Surrogate-model predictions

Crystal & Case & Functional & Neutral binding energy [eV] \\
\hline
anatase TiO2 & complex of the Cl interstitial and a vacancy left by a missing Ti atom at nearest-neighbour separation & ML-HSE06 & 2.24 \\